Estimates, from a fitted model

# ML-estimated optical refractive index; ML-estimated T_m [K]; ML-estimated Debye θ [kelvins]; ML-estimated hardness [GPa]
TaIO2Br8: 2.2 447 117 1.16
TaI5 (P-1, no. 2): 2.9 651 99.8 0.85
PtRb2Br6: 2.1 797 124 0.85
AgGaCr2H4S10: 2.6 807 276 2.38
Li3PO4·6H2O: 1.5 599 441 1.07
W2PbTlCs4Br15: 2.0 756 110 0.79
SrCl2O7H2: 1.6 575 298 1.24
Li4Zn(OH2)6: 1.5 539 456 1.86
Pt2Dy4Sm2O13: 2.2 2254 382 9.4
HgIF (P4/nmm, no. 129): 2.3 630 117 0.69
Sr2CoO2Cu0.3Ag1.2Se2 (I4/mmm): 2.7 1465 233 2.86
Ru0.8Ir0.2O2: 1.00 1727 518 16.9
O0.2S0.8 (P63/mmc): 2.1 372 196 1.27
Ca0.525Sr0.21Zr0.475Ti0.79O3 (Pm-3m, no. 221): 2.2 2156 587 9.7
Sc0.6Al0.4N: 2.7 2356 807 18.7
Ni2Cr3Na2O12: 2.0 1105 413 4.81
ZnMn2Si2O7: 1.7 1537 524 7.1
MoGd2S3O12 (P-1, no. 2): 1.9 1031 325 3.77
NaSrTaH2CF6 (P21/c, no. 14): 1.6 835 285 2.74
SrAsGaS: 2.8 1451 290 4.17
GeK6Cl4O3: 1.5 911 247 1.10
Ga2Sr3H12O12: 1.6 918 401 2.40
SrAs2F12 (I-42d, no. 122): 1.3 443 224 1.41
SiSb2O6F2: 1.7 1159 422 6.8